Machine-learning estimates, not calculations

| compound | space group | system | method | migration barrier [eV] |
|---|---|---|---|---|
| In2O3 | Ia-3 | Ga migration by the interstitial mechanism, bixbyite, charge +1 | ML-HSE | 0.98 |